Calculated results with some random noise added

approximate HSE06 gives Si in place of one Al atom paired with a Si atom occupying an Al site in w-AlN a binding energy (positive if they attract) (Fermi level at the conduction band's bottom) of 0.7 eV.
approximate HSE06 predicts that a C_O substitution next to gallium on the silicon site in α-quartz SiO2 (remark: C_O–Ga_Si can rearrange into a lower defect) has a binding energy of the complex formed via C_O(+1) + Ga_Si(-1) → C_O–Ga_Si(0) of 2.31 eV.
approximate HSE06 predicts that the nearest-neighbour pair of the Zr-on-Sc substitution and F substituting for O in cubic Sc2O3 has a binding energy (positive if they attract) (F_O(+1) + Zr_Sc(+1) → F_O–Zr_Sc(+2)) of -0.32 eV.
approximate HSE06 predicts that Sb replacing a Ge atom paired with a missing O atom in rutile GeO2 has a binding energy (positive if they attract) (between neutral defects) of 1.35 eV.
approximate HSE06 predicts that Al on Ge's site next to C on Ge's site in germanium has a Fermi-level-dependent binding energy at the conduction band's bottom of 0.56 eV.
approximate HSE06 gives the 1NN complex of substitutional N on the O site with Ti at a site normally held by Hf in HfSiO4 [I41/amd] (remark: N_O–Ti_Hf(+4) may not be converged; the host may rearrange around N_O–Ti_Hf(+4)) a binding energy associated with N_O(+4) + Ti_Hf(0) → N_O–Ti_Hf(+4) of 1.05 eV.
approximate HSE06 predicts that scandium on the hafnium site next to yttrium replacing a hafnium atom in HfZrO4 [Pc] (an ordered alloy) (remark: the host may rearrange around Sc_Hf–Y_Hf(+2); the host may rearrange around Sc_Hf(+1); the host may rearrange around Y_Hf(+1)) has a stabilization energy of the pair in Sc_Hf(+1) + Y_Hf(+1) → Sc_Hf–Y_Hf(+2) of 0.32 eV.
approximate HSE06 predicts that the N_O-Si_La pair in A-La2O3 (remark: N_O–Si_La(+5) may not be converged; N_O(+4) may not be converged) has a reaction energy gain for N_O(+4) + Si_La(+1) → N_O–Si_La(+5) of 0.96 eV.